A fitted model's guesses for materials that may not exist (not first-principles results).

formula & space group & system & theory & result \\
\hline
Nb & - & La as a dilute alloying solute & ML-r²SCAN & solution energy E$_{sol}$ (elemental solute reference) 2.02 eV \\
Lu2SbS & P63/mmc & (20-21) surface & ML-r²SCAN & surface formation energy 0.89 J/m2 \\